Estimated by a model fitted to DFT

surrogate r²SCAN+rVV10 run on interface between Ni(001) and PtCoO2(11−20) (remark: this method has passed no lab check, and failed one on pairs that react) finished: work of separation = 3.15 J m-2
surrogate r²SCAN+rVV10 run on Re(0001) on CdF2(111) (fluorite structure) (remark: this method failed a lab check: a work of adhesion's change between two substrates) finished: work of separation = 1.12 J m-2
surrogate r²SCAN+rVV10 run on cubic V3Sb(100)/half-Heusler LiZnN(100) stack (remark: this method failed a lab check: work of separation) finished: work of separation = 2.92 J m-2
surrogate r²SCAN+rVV10 run on orthorhombic V2C(110)/orthorhombic Si2N2O(110) stack (remark: this method failed a lab check: work of separation) finished: work of separation = 3.28 J m-2
surrogate r²SCAN+rVV10 run on cubic InP(111)B/rhombohedral KSmS2(0001) stack finished: work of separation = 0.46 J m-2
surrogate r²SCAN+rVV10 run on hexagonal Ru7B3(10-10)/β-W(100) stack finished: work of separation = 5.72 J m-2
surrogate r²SCAN+rVV10 run on hexagonal ScB2(0001)/tetragonal Fe2B(101) stack finished: work of separation = 4.87 J m-2
surrogate r²SCAN+rVV10 run on orthorhombic HfSi(210)/tetragonal TiGa3(101) stack finished: work of separation = 2.57 J m-2